Machine-learning estimates, not calculations

{"compound": "HfO2", "space_group": "Pca2_1", "system": "I–W complex (I_O–W_Hf)", "method": "ML-predicted HSE", "remark": "shallow levels aren't counted", "transition level above valence band (-3/-4) [eV]": 5.43}
{"compound": "monoclinic ZrO2", "space_group": "P21/c", "system": "Ge on Zr's site next to interstitial Ni", "method": "ML-HSE", "binding energy (positive if they attract) (Fermi level at the conduction band's bottom) [eV]": 0.5}